Machine-learning estimates, not calculations

Task: estimate the ML-r2SCAN+rVV10 result for ZrS(001) (P4/nmm) on top of SrPd2(110) (Fd-3m).
Answer: work of separation 1.5 J/m²

Q: What does ML-r2SCAN+rVV10 give for Pm-3m ScPt3(111) on Fddd TiSi2(010)?
A: The work of separation is 3.86 J/m².

Q: What does ML-r2SCAN+rVV10 give for Fm-3m BaTe(100) on Cmcm CaSO4(010)?
A: The work of separation is 0.61 J/m².

Q: What does ML-r2SCAN+rVV10 give for Ag(111) (Fm-3m) on top of RuAs2(010) (Pnnm) (remark: this method failed a lab check: work of separation)?
A: The work of separation is 1.6 J/m².

Q: What does ML-r2SCAN+rVV10 give for CuPd(110) bonded to Ti-terminated Ti2AlN(0001) (211 MAX type) (remark: this method has passed no lab check, and failed one on pairs that react)?
A: The work of separation is 4.99 J/m².

Task: estimate the ML-r2SCAN+rVV10 result for TiW(110) (Fd-3m) [bcc (110)] on top of ThNiSn(110) (F-43m) (remark: this method failed a lab check: work of separation).
Answer: work of separation 3.5 J/m²

Task: estimate the ML-r2SCAN+rVV10 result for Pd16S7(110) (I-43m) on top of CoF2(100) (P42/mnm) (remark: this method failed a lab check: work of separation).
Answer: work of separation 0.84 J/m²

Q: What does ML-r2SCAN+rVV10 give for R3c Ag3AsS3(11-20) on R3m KBrO3(11-20)?
A: The work of separation is 0.45 J/m².

Q: What does ML-r2SCAN+rVV10 give for Cu2O(110) (Pn-3m) on top of CdSnAs2(110) (I-42d)?
A: The work of separation is 1.25 J/m².

Task: estimate the ML-r2SCAN+rVV10 result for P63/mmc Co(10-10) on F-43m HoNiSb(110) (remark: this method failed a lab check: work of separation).
Answer: work of separation 2.7 J/m²

Task: estimate the ML-r2SCAN+rVV10 result for BaPd(010) (Cmcm) on top of Nb4O5(100) (P42/nmc).
Answer: work of separation 1.81 J/m²

Q: What does ML-r2SCAN+rVV10 give for Co2MnGa(100) (Fm-3m) on top of V5Si3(100) (I4/mcm)?
A: The work of separation is 4.93 J/m².

Q: What does ML-r2SCAN+rVV10 give for Ag(111) (Fm-3m) on top of ZrGe2(021) (Cmcm)?
A: The work of separation is 1.81 J/m².

Q: What does ML-r2SCAN+rVV10 give for Pt2Si3(0001) (P63/mmc) on top of SbI3(0001) (R-3) (remark: this method failed a lab check: work of separation)?
A: The work of separation is 0.36 J/m².

Task: estimate the ML-r2SCAN+rVV10 result for Sc(0001) on Al2SiO5(001) (andalusite structure) (remark: this method failed a lab check: a work of adhesion's change between two substrates).
Answer: work of separation 2.34 J/m²

Q: What does ML-r2SCAN+rVV10 give for Sc(0001) on LaAlO3(11−20) (rhombohedral perovskite structure) (remark: this method failed a lab check: a work of adhesion's change between two substrates)?
A: The work of separation is 2.49 J/m².

Task: estimate the ML-r2SCAN+rVV10 result for ThNi2(0001) (P6/mmm) on top of InP(111)A (F-43m) (remark: this method failed a lab check: work of separation).
Answer: work of separation 3.37 J/m²

Task: estimate the ML-r2SCAN+rVV10 result for Pb(001) bonded to SrVO3(110) (cubic perovskite type) (remark: this method has passed no lab check, and failed one on pairs that react).
Answer: work of separation 0.46 J/m²

Q: What does ML-r2SCAN+rVV10 give for Pd(001) on Na2O(111) (antifluorite structure) (remark: this method failed a lab check: a work of adhesion's change between two substrates)?
A: The work of separation is 0.75 J/m².

Task: estimate the ML-r2SCAN+rVV10 result for PtGe2(110) (Pnnm) on top of C(110) (Fd-3m) (remark: this method failed a lab check: work of separation).
Answer: work of separation 2.78 J/m²

Task: estimate the ML-r2SCAN+rVV10 result for Pm-3n Mo3Si(110) on Aea2 Si2CN4(100) (remark: this method failed a lab check: work of separation).
Answer: work of separation 2.41 J/m²

Q: What does ML-r2SCAN+rVV10 give for Lu2SiO5(10-1) (C2/c) on top of SrGa2Te4(110) (Cccm)?
A: The work of separation is 0.78 J/m².

Task: estimate the ML-r2SCAN+rVV10 result for Li(110) (Im-3m) on top of Ti3Ge(101) (I-4).
Answer: work of separation 1.83 J/m²

Q: What does ML-r2SCAN+rVV10 give for NdMg2(110) (Fd-3m) on top of GeO2(110) (P42/mnm) (remark: this method failed a lab check: work of separation)?
A: The work of separation is 2.75 J/m².